Compound	Space group	System	Theory	Remark	Result
Li3Mg3AlP4	F-43m	(100) surface	ML-r2SCAN+rVV10	-	VBM depth below vacuum 4.3 eV
(0001)-oriented Pt3Sn surface	P6_3/mmc	-	an ML model of the study of adsorption in HSE06 (starting from r2SCAN's structures)	-	energy of hydrogen adsorption with the Heyd–Scuseria–Ernzerhof (HSE06) functional -0.8 eV
amorphous TeO2-doped La2O3 (5.8 mol% TeO2)	-	-	ML-r2SCAN with HSE06's shift	a learned potential made the glass; this method failed a lab check	predicted Tauc gap 4.5 eV
BaTiO3–PbTi0.5Sn0.5O3 heterointerface, strained to SrTiO3 (001)	-	-	an ML model of a dielectric-dependent hybrid + spin-orbit coupling	this method failed a lab check	Ec(second layer) - Ec(first layer) 0.5 eV
ScPd/ZnS(001) stack	-	-	ML-r2SCAN meta-GGA	-	interfacial energy per unit area (γ_int) -0.7 J/m^2
YScCo4Ba2	P-6m2	-	ML-r2SCAN meta-GGA	-	formation energy 0.1 eV atom⁻¹
Sc2BeB2C	P-6m2	Be and B on each other's sites, charge: 0	ML-r2SCAN meta-GGA	-	total energy change on exchanging the positions of two nearby atoms 0.1 eV
Cd3Te2S	R3	-	ML-r2SCAN meta-GGA	-	predicted energy band gap 1.1 eV